Q: What does ML-r2SCAN give for a dilute Ga impurity in La (P63/mmc, no. 194)?
A: The solution energy relative to the elemental solute is -0.91 eV.

Q: What does ML-r²SCAN+rVV10 give for SnSiTe3 (C2/m, no. 12)?
A: The hole effective mass m_h* is 0.51 m_e.

Q: What does ML-r2SCAN give for TlZnP3O9 (Pbcm)?
A: The formation energy is -2.16 eV per atom.

Q: What does ML-r²SCAN+rVV10 give for the Cd(0001)/single-layer h-BN junction?
A: The unrelaxed interfacial cleavage energy is 0.32 J/m^2.

Q: What does ML-HSE06 give for RbBaCuCl4 (P21/m, no. 11)?
A: The estimated E_g is 4.37 eV.

Q: What does ML-r²SCAN+rVV10 with HSE06 band edges give for Fm-3m Rh(111) on I-42d MgSiAs2(101) (remark: this method failed a lab check)?
A: The Schottky barrier height for electrons is 0.94 eV.

Q: What does an ML model of a dielectric-dependent hybrid + SOC give for NaSbO3/KTa0.75Nb0.25O3 (substrate: BiAl0.25Sc0.75O3(001)) (remark: this method failed a lab check)?
A: The CBO (KTa0.75Nb0.25O3 relative to NaSbO3) is 0.87 eV.

Q: What does ML-r²SCAN+rVV10 with HSE06 band edges give for Cmc21 Y3GaO6(110) on R3m MoS2(0001)?
A: The VBO (Y3GaO6 relative to MoS2) is -0.71 eV.

Task: estimate the ML-r²SCAN+rVV10 with HSE06 band edges result for Ni3P(110) [I-4] on LiCl(100) [Fm-3m] (remark: this method failed a lab check).
Answer: Schottky barrier height for electrons 3.94 eV

Task: estimate the ML-HSE06 result for the (010) surface of Cs2Li2CeO4 (C2/m) (from the bulk band edges).
Answer: VBM depth below vacuum 3.71 eV

Q: What does ML-r²SCAN with hybrid band edges give for amorphous BaTiO3 on monolayer MoTe2 (remark: a learned potential made the glass; this method failed a lab check)?
A: The conduction band offset (BaTiO3 relative to MoTe2) is 2.71 eV.

Q: What does ML-r2SCAN give for LaCo2Si2 (I4/mmm)?
A: The plasma frequency is 3.77 eV.

Q: What does ML-r²SCAN with hybrid band edges give for amorphous Hf0.5Ga0.5O1.27N0.32 on GaN (remark: a learned potential made the glass; this method failed a lab check)?
A: The conduction band offset (Hf0.5Ga0.5O1.27N0.32 relative to GaN) is 1.11 eV.

Task: estimate the ML-r2SCAN result for Cu alloyed with H (T = 700 K).
Answer: free energy of grain boundary segregation -0.20 eV

Q: What does ML-r²SCAN+rVV10 give for a neutral S vacancy (VS) in ordered ZnTe0.125Se0.25S0.625 (I-4, no. 82) (S-rich limit)?
A: The formation energy E_f is 4.04 eV.

Q: What does ML-r²SCAN+rVV10 give for a neutral F vacancy in Zr3SnBi3SbO12F4 (P21/m) (F-rich)?
A: The formation energy E_f is 5.27 eV.